Neural-network predictions for materials that may not exist

With ML-r2SCAN+rVV10, we obtain for ZnInPTe in P3m1 a cohesive energy with spin-orbit coupling of 2.89 eV/atom.
With ML-r2SCAN+rVV10, we obtain for PtAuInTe3 in Cmcm a cohesive energy with spin-orbit coupling of 3.40 eV/atom.
Calculations on Cu3SnSbRh3 in C2/m, monoclinic with ML-r2SCAN yield a cohesive energy with spin-orbit coupling of 4.34 eV/atom.
Calculations on Ce4SiSn in C2/c with ML-r2SCAN yield a cohesive energy with spin-orbit coupling of 4.37 eV/atom.
With ML-r2SCAN+rVV10, we obtain for ordered Y3Hf0.5Zr0.5P4 in Cmmm, orthorhombic a cohesive energy with spin-orbit coupling of 5.93 eV/atom.
Calculations on Hf6RuMn2 in P-62m, hexagonal with ML-r2SCAN yield a cohesive energy with spin-orbit coupling of 5.61 eV/atom.
With ML-r2SCAN, we obtain for ordered Ba0.5Sr1.5ZnGa4Pt3 in P-62m, hexagonal a cohesive energy with spin-orbit coupling of 3.91 eV/atom.
Calculations on Rb3ScV2O8 in P-3m1, trigonal with ML-r2SCAN yield a cohesive energy with spin-orbit coupling of 5.50 eV/atom.
Calculations on Zr6Ag5Pt in P-1 with ML-r2SCAN yield a cohesive energy with spin-orbit coupling of 4.66 eV/atom.
With ML-r2SCAN+rVV10, we obtain for Sr2NIr in R3m, rhombohedral a cohesive energy with spin-orbit coupling of 4.53 eV/atom.
Calculations on MnPt4Se8 in F-43m, cubic with ML-r2SCAN yield a cohesive energy with spin-orbit coupling of 3.82 eV/atom.
With ML-r2SCAN, we obtain for Sc3AgC in Imma, orthorhombic a cohesive energy with spin-orbit coupling of 5.01 eV/atom.